ML-r2SCAN+rVV10 predicts that CrAlSb [Cmce] has an estimated band gap of 0.00 eV.
ML-r2SCAN with HSE06's shift gives Si12.8W10.8Sr5.6Mg3.6O67.2 glass (remark: a learned potential made the glass; this method failed a lab check) an estimated Tauc gap of 4.63 eV.
ML-DFT-HSE06 gives interstitial Hf (Hf_i) in HfMnO4 [P2/c] (remark: further charges may be stable) a transition level above valence band (+1/0) of 2.98 eV.
ML-r2SCAN+rVV10 predicts that the WSSe monolayer (S side down)/Sb(0001) interface has a unrelaxed work of separation of 0.25 J/m².